Crystal; Space group; System; Functional; Result
SnBa2O2Se2; C2/m, No. 12; -; ML-DFT (r2SCAN); highest phonon frequency 613 cm-1
Tl3PbCd2F9; P-3m1; at 300 K; ML-DFT (r2SCAN); frequency below which heat is carried (90%) 190 cm-1